Predictions of a model fitted to DFT

Y₁₁W₁₂SiO₄₈ [P1]
functional: ML-r2SCAN+U
effective mass of electrons: 6.2 m0